Surrogate-model predictions

| compound | symmetry | case | method | remark | result |
|---|---|---|---|---|---|
| 4H-SiC | - | Zn–Be defect pair (ZnC–BeSi) | ML-estimated HSE06 | shallow levels aren't counted | E(3+/2+) - E_VBM 0.02 eV |
| α-quartz SiO2 | P3_221 | Cr–Ge defect pair (Cr_i–Ge_Si) | ML-estimated HSE06 | shallow levels aren't counted | E(−/2−) - E_VBM 7.37 eV |
| 2H-MoS2 | - | Nb–In defect pair (NbMo–InMo) | ML-estimated HSE06 | shallow levels aren't counted | E(2−/3−) - E_VBM 0.88 eV |
| baddeleyite-type HfO2 | - | H–C defect pair (H_i–C_i) | ML-HSE06 | shallow levels aren't counted | E(5+/3+) - E_VBM 2.35 eV |
| sinoite (Si2N2O) | - | H–Te defect pair (H_i–Te_O) | ML-HSE06 | shallow levels aren't counted | E(2+/+) - E_VBM 0.19 eV |
| alpha-Al2O3 | - | P–N defect pair (PO–NO) | ML-HSE06 | shallow levels aren't counted | E(+/0) - E_VBM 3.13 eV |
| HfZrO4 | Pc | Mn–Cu defect pair (Mn_i–Cu_i), an ordered alloy | ML-HSE06 | shallow levels aren't counted | E(5+/4+) - E_VBM 1.65 eV |
| wurtzite GaN | P63mc | C on Ga's site next to interstitial F | ML-HSE06 | shallow levels aren't counted | E(+/0) - E_VBM 0.93 eV |
| monoclinic ZrO2 | P2_1/c | C–Nb defect pair (C_i–Nb_Zr) | estimated HSE06 | shallow levels aren't counted | E(+/−) - E_VBM 3.24 eV |
| rhombohedral LaAlO3 | R-3c | B on La's site next to Y on Al's site | ML-HSE06 | shallow levels aren't counted | E(2−/3−) - E_VBM 5.2 eV |
| rutile TiO2 | P4_2/mnm | vacancy–S defect pair (VO–SO) | surrogate HSE06 | shallow levels aren't counted | E(8+/6+) - E_VBM 1.03 eV |